To the reader: each result here is what a machine-learned model estimates the named functional would give, not a calculation or measurement. Some random noise has been added.

According to ML-predicted r2SCAN, the bulk-to-interface transfer energy (dopant energy at the best interface site minus that in the semiconductor) for an extra N atom between lattice sites located at the Si(001)/Ca5Ge3 boundary (remark: an idealized interface) equals -1.87 eV.
For the Cu interstitial at the junction of Ba (bcc) and Si(001) (remark: an idealized interface), the dopant segregation energy expected from ML-predicted r2SCAN is about -1.80 eV.
The short answer is that the ML-predicted r2SCAN dopant segregation energy (best interface site relative to the semiconductor interior, negative if the interface is preferred) for an interface between ScB2 and Si(001) containing one S atom in place of a host Si atom (remark: an idealized interface) is -3.2 eV.
In this work, the segregation energy (best interface site versus semiconductor bulk, negative values favour pile-up) for interstitial Fe at the interface between VN and Si(110) (remark: an idealized interface) at the ML-predicted r2SCAN level is about -1.3 eV.
For Ge occupying one Si site at an interface site in the CuZn/Si(111) stack (remark: an idealized interface), the bulk-to-interface segregation energy expected from ML-predicted r2SCAN is 0.0 eV.
The ML-predicted r2SCAN data give the energy of segregation (dopant at the optimal interface site minus dopant in the semiconductor) for an extra Nb atom between lattice sites at the buried interface of amorphous Ta0.9Nb0.1O2.5-covered Si(001) (remark: an idealized interface; a learned potential made the glass) as 0.1 eV.
As for Na at an interstitial site located at the Ge(111)/YPd3 boundary (remark: an idealized interface), the interface segregation energy (referenced to the dopant inside the semiconductor, negative if the best interface site attracts it) with ML-predicted r2SCAN comes out at -0.88 eV.
In the case of TiAl2 on Si(110) with the Cu interstitial at the interface (remark: an idealized interface), the best-site segregation energy from ML-predicted r2SCAN is -2.1 eV.
Question: For amorphous SrO on SiGe(001) with an extra Cu atom between lattice sites at the interface (remark: an idealized interface; a learned potential made the glass), what is the segregation energy (final minus initial energy as the dopant leaves the semiconductor interior for the best interface site) in ML-predicted r2SCAN? Answer: -0.8 eV.
